Estimated by a model fitted to DFT

A lutetium atom occupying a hafnium lattice site next to an iron interstitial defect in m-HfO2 was studied in ML-predicted hybrid DFT (HSE06), where its binding energy for (Lu_Hf-Fe_i) (q = +2) from Lu_Hf (q = -1) + Fe_i (q = +3) (positive = bound) equals 0.94 eV.
A boron atom occupying a gallium lattice site next to a rhenium atom occupying a gallium lattice site in GaN was studied in ML-hybrid DFT (HSE06), where its binding energy for (B_Ga-Re_Ga) (q = +3) from B_Ga (q = 0) + Re_Ga (q = +3) (positive = bound) equals 0.26 eV.
An indium atom occupying a zirconium lattice site next to a scandium atom occupying a hafnium lattice site in ordered Hf0.5Zr0.5O2 (space group Pc) (ordered alloy) was studied in estimated hybrid DFT (HSE06), where its binding energy for Fermi level at the conduction band minimum (positive = bound) equals -0.12 eV.
A scandium atom occupying a gallium lattice site next to a zirconium atom occupying an indium lattice site in CuAu-I ordered In0.5Ga0.5As (space group P-4m2) (ordered alloy) was studied in ML-estimated hybrid DFT (HSE06), where its binding energy for neutral defects (positive = bound) equals 0.02 eV.
Within estimated hybrid DFT (HSE06), a gallium atom occupying an aluminum lattice site next to a germanium atom occupying an aluminum lattice site in rhombohedral perovskite LaAlO3 is found to have a binding energy for neutral defects (positive = bound) of 0 eV.
An iron atom occupying an aluminum lattice site next to a nitrogen atom occupying an oxygen lattice site in corundum (Al2O3) was studied in ML-predicted hybrid DFT (HSE06), where its binding energy for (Fe_Al-N_O) (q = -3) from Fe_Al (q = -2) + N_O (q = -1) (positive = bound) equals -1.04 eV.
A carbon atom occupying an indium lattice site next to a scandium atom occupying an indium lattice site in bixbyite In2O3 was studied in ML-hybrid DFT (HSE06), where its binding energy for (C_In-Sc_In) (q = +1) from C_In (q = +1) + Sc_In (q = 0) (positive = bound) equals 0.36 eV.
Within surrogate hybrid DFT (HSE06), a chlorine interstitial defect next to a fluorine interstitial defect in MgO is found to have a binding energy for neutral defects (positive = bound) of 3.18 eV.
Within ML-estimated hybrid DFT (HSE06), C on S's site next to Cl on S's site in zinc-blende ZnS (space group F-43m) is found to have a binding energy for (C_S-Cl_S) (q = -1) from C_S (q = -2) + Cl_S (q = +1) (positive = bound) of 1.01 eV.
Within estimated hybrid DFT (HSE06), a germanium atom occupying an aluminum lattice site next to a niobium atom occupying an aluminum lattice site in AlN is found to have a binding energy for (Ge_Al-Nb_Al) (q = +2) from Ge_Al (q = +1) + Nb_Al (q = +1) (positive = bound) of -0.43 eV.
A selenium atom occupying an arsenic lattice site next to the gallium vacancy in GaAs was studied in ML-estimated hybrid DFT (HSE06), where its binding energy for Fermi level at the conduction band minimum (positive = bound) equals 1.41 eV.
A barium atom occupying a zirconium lattice site next to a sulfur atom occupying an oxygen lattice site in baddeleyite (ZrO2) was studied in ML-hybrid DFT (HSE06), where its binding energy for (Ba_Zr-S_O) (q = -2) from Ba_Zr (q = -2) + S_O (q = 0) (positive = bound) equals 0.57 eV.
Within estimated hybrid DFT (HSE06), a niobium atom occupying an yttrium lattice site next to a tellurium atom occupying an oxygen lattice site in cubic Y2O3 is found to have a binding energy for (Nb_Y-Te_O) (q = 0) from Nb_Y (q = 0) + Te_O (q = 0) (positive = bound) of 1.01 eV.
Within ML-predicted hybrid DFT (HSE06), a cobalt interstitial defect next to a sodium interstitial defect in Si is found to have a binding energy for neutral defects (positive = bound) of 0.23 eV.
Within surrogate hybrid DFT (HSE06), a selenium atom occupying an oxygen lattice site next to a zinc atom occupying a silicon lattice site in alpha-quartz SiO2 is found to have a binding energy for Fermi level at the valence band maximum (positive = bound) of 5.94 eV.
Within estimated hybrid DFT (HSE06), Ag on Zn's site next to P on O's site in wurtzite ZnO (space group P63mc) is found to have a binding energy for (Ag_Zn-P_O) (q = -2) from Ag_Zn (q = -1) + P_O (q = -1) (positive = bound) of -0.39 eV.
Within ML-predicted hybrid DFT (HSE06), C on Ga's site next to interstitial C in beta-Ga2O3 (space group C2/m) is found to have a binding energy for (C_Ga-C_i) (q = -1) from C_Ga (q = +1) + C_i (q = 0) + 2 e⁻ (positive = bound) of 2.89 eV.
Within ML-hybrid DFT (HSE06), a substitutional indium atom next to a substitutional sulfur atom in diamond (C) is found to have a binding energy for (In_C-S_C) (q = -1) from In_C (q = -1) + S_C (q = 0) (positive = bound) of 0.91 eV.
Within ML-estimated hybrid DFT (HSE06), C on N's site next to La on B's site in BN (space group F-43m) is found to have a binding energy for (C_N-La_B) (q = -1) from C_N (q = -1) + La_B (q = 0) (positive = bound) of -0.48 eV.
A silicon antisite on the carbon site next to the carbon vacancy in 4H-SiC (space group P63mc) was studied in estimated hybrid DFT (HSE06), where its binding energy for (Si_C-V_C) (q = +1) from Si_C (q = 0) + V_C (q = +1) (positive = bound) equals 0.98 eV.
Within ML-estimated hybrid DFT (HSE06), an iron atom occupying an indium lattice site next to the phosphorus vacancy in InP is found to have a binding energy for (Fe_In-V_P) (q = +2) from Fe_In (q = 0) + V_P (q = +2) (positive = bound) of 1.01 eV.
Within ML-estimated hybrid DFT (HSE06), an aluminum atom occupying a calcium lattice site next to a tin atom occupying a calcium lattice site in cubic CaF2 is found to have a binding energy for (Al_Ca-Sn_Ca) (q = +3) from Al_Ca (q = +1) + Sn_Ca (q = +2) (positive = bound) of -0.15 eV.
An arsenic atom occupying a phosphorus lattice site next to a chlorine interstitial defect in GaP was studied in ML-hybrid DFT (HSE06), where its binding energy for (As_P-Cl_i) (q = +1) from As_P (q = 0) + Cl_i (q = +1) (positive = bound) equals 0.18 eV.
Within surrogate hybrid DFT (HSE06), a lanthanum atom occupying a hafnium lattice site next to the hafnium vacancy in zircon-type HfSiO4 is found to have a binding energy for neutral defects (positive = bound) of 1.35 eV.